Estimated by a model fitted to DFT

film of orthorhombic SrSn (111) on bcc Ta (110); ML-r2SCAN+rVV10; work of interfacial separation 2.14 J m-2
film of cubic ErNiSb (110) on cubic CsAu (110); ML-r2SCAN+rVV10; work of interfacial separation 1.16 J m-2